Predictions of a model fitted to DFT (not first-principles results).

At the ML-r²SCAN level, TiSi deposited on a-HfO2 (remark: a learned potential made the glass) shows a unrelaxed work of separation of 2.3 J/m².

At the ML-r²SCAN level, crystalline Ni3Ru deposited on a-HfO2 (remark: a learned potential made the glass) shows a unrelaxed work of separation of 1.6 J/m².

At the ML-r²SCAN level, crystalline Ir3Ru on amorphous HfSiO4 with 4.5 O/nm² between them (remark: a learned potential made the glass) shows a unrelaxed work of separation of 0.9 J/m².

According to ML-r²SCAN, Ta3W on amorphous Al2O3 with 7 O/nm² between them (remark: a learned potential made the glass) has a unrelaxed work of separation of 2.1 J/m².

At the ML-r²SCAN level, BiRu deposited on a-Al2O3 (remark: a learned potential made the glass) shows a unrelaxed work of separation of 0.1 J/m².

According to ML-r²SCAN, crystalline Sc3MgN4 on amorphous ZrO2 with 4.5 O/nm² between them (remark: a learned potential made the glass) has a unrelaxed work of separation of 4.5 J/m².

According to ML-r²SCAN, largely disordered Lu deposited on a-Al2O3 (remark: a learned potential made the glass) has a unrelaxed work of separation of 4.9 J/m².

At the ML-r²SCAN level, PdRu deposited on a-HfO2 (remark: a learned potential made the glass) shows a unrelaxed work of separation of 1.4 J/m².

According to ML-r²SCAN, crystalline Sb3TaN4 deposited on a-Al2O3 (remark: a learned potential made the glass) has a unrelaxed work of separation of 0.9 J/m².

According to ML-r²SCAN, Au3Hf deposited on a-SiO2 (remark: a learned potential made the glass) has a unrelaxed work of separation of 0.5 J/m².

According to ML-r²SCAN, Y3Cd deposited on a-HfO2 (remark: a learned potential made the glass) has a unrelaxed work of separation of 3.6 J/m².

According to ML-r²SCAN, crystalline Ru3V deposited on a-HfO2 (remark: a learned potential made the glass) has a unrelaxed work of separation of 2.3 J/m².

According to ML-r²SCAN, InTa deposited on a-Al2O3 (remark: a learned potential made the glass) has a unrelaxed work of separation of 0.5 J/m².

At the ML-r²SCAN level, TiSn3 on amorphous Al2O3 (remark: a learned potential made the glass) shows a unrelaxed work of separation of 0.6 J/m².

At the ML-r²SCAN level, largely disordered Sr3Mo deposited on a-Al2O3, with 2 O/nm² at the interface (remark: a learned potential made the glass) shows a unrelaxed work of separation of 3.0 J/m².

According to ML-r²SCAN, Sc3Ir deposited on a-ZrO2 (remark: a learned potential made the glass) has a unrelaxed work of separation of 4.2 J/m².